Estimates for ideal, clean interfaces

With ML-r2SCAN+rVV10, we obtain for an I4/mmm Bi2O2Te(103)/Fm-3m KCl(110) junction a separation work of 0.4 J m⁻². Calculations on P6/mmm VB2(10-11) on P63mc InN(11-20) with ML-r2SCAN+rVV10 (remark: this method failed a lab check: work of separation) yield a separation work of 2 J m⁻². With ML-r2SCAN+rVV10, we obtain for Pnnm PtGe2(010) on Pm-3m YZn(110) a separation work of 2.5 J m⁻². Calculations on a Fm-3m Rh2P(100)/Fm-3m Ir(110) junction with ML-r2SCAN+rVV10 yield a separation work of 5 J m⁻². With ML-r2SCAN+rVV10, we obtain for a Fm-3m Pb(100)/Im-3m Ir3Ge7(100) junction a separation work of 1.4 J m⁻². With ML-r2SCAN+rVV10, we obtain for P42/mnm GeO2(101) on Pnma BaI2(001) a separation work of 0.5 J m⁻². Calculations on a Pm-3m Na3OCl(110)/Fm-3m LiI(100) junction with ML-r2SCAN+rVV10 yield a separation work of 0.3 J m⁻². Calculations on a Fm-3m Rh(110)/P-4m2 InGaSb2(100) [zincblende (110)] junction with ML-r2SCAN+rVV10 (remark: this method failed a lab check: work of separation) yield a separation work of 3.3 J m⁻². Calculations on I4/mmm ZrAl3(001) on Fm-3m HgF2(110) with ML-r2SCAN+rVV10 (remark: this method failed a lab check: work of separation) yield a separation work of 4 J m⁻². Calculations on a C2/m Nb6C5(021)/P6_3/mmc Tm(10-11) junction with ML-r2SCAN+rVV10 yield a separation work of 3.7 J m⁻². With ML-r2SCAN+rVV10, we obtain for a P2_1/m Ta2Se3(10-1)/P-3m1 TiTe2(0001) junction a separation work of 0.3 J m⁻². With ML-r2SCAN+rVV10, we obtain for a R-3m RbLuS2(10-14)/F-43m ZnSe(110) junction a separation work of 0.6 J m⁻². With ML-r2SCAN+rVV10, we obtain for a Fm-3m Ir(111)/I4/mmm In(110) junction a separation work of 3.2 J m⁻². With ML-r2SCAN+rVV10, we obtain for P63/mmc Sm(0001) on P21/m Pt6Si5(001) a separation work of 3.8 J m⁻². Calculations on a P4/nmm AgLaOS(001)/Pm-3m Na3OCl(100) junction with ML-r2SCAN+rVV10 yield a separation work of 1.2 J m⁻². With ML-r2SCAN+rVV10, we obtain for a Pnma TiB(001)/Pm-3m HoRh(100) junction a separation work of 4.8 J m⁻².